compound; space group; method; bulk modulus [GPa]
Ca3MgCdO5; P3m1; ML-r2SCAN+rVV10; 127
HfGe2; P6222; ML-r²SCAN; 126
Ca2SrAgCd2As4; C2/m; ML-r²SCAN; 54
Ba2Sr3GaAl5; P-6m2; ML-r²SCAN; 33.6
Ag6C3O2Br; C2/m; ML-r²SCAN; 69
Sc7O3N4; P-62m; ML-r²SCAN; 199
Lu2YScC3; P2221; ML-r²SCAN; 98
Rb4BaNa2Sr2O6; C2/c; ML-LDA; 47.4
FeCa3; I4/mmm; ML-r²SCAN; 23.1
barium selenate; F-43m; ML-r²SCAN; 45.3
CaZn2Bi2; P-3m1; ML-r2SCAN+rVV10; 44.3
Ga3Te2S2; C2/m; ML-PBEsol; 42.0
SrSnSe2; P4/mmm; ML-r2SCAN+rVV10; 50.6
HfAuAs; I4/mmm; ML-r²SCAN; 130
Li2LuAl8Ga7As8P18; P1; ML-r²SCAN; 75
Gd3Lu2B2Sb3Pd3O24; Pm; ML-r²SCAN; 166
Na6Nb4In5H30; I-4; ML-r²SCAN; 42.9
Hf4Al41V6Rh2; P4/mmm; ML-r2SCAN+rVV10; 122
Hf3Mg13Zn14Pt12; F-43m; ML-r²SCAN; 118
LiTcBa4; I4/mcm; ML-r2SCAN+rVV10; 12.3
La3SbO7; P-1; ML-r²SCAN; 134
Zr23CuBi6Ir7; P4/mmm; ML-r²SCAN; 123
SrPd3Si2; Imma; ML-LDA; 138
CaSc4Ge4Te; Cm; ML-r²SCAN; 73